ML estimates for materials that may not exist

| crystal | symmetry | method | ε∞ |
|---|---|---|---|
| cubic Y6Sc2Cu3Ag9O18 | P-43m, #215 | ML-r2SCAN meta-GGA | 5.5 |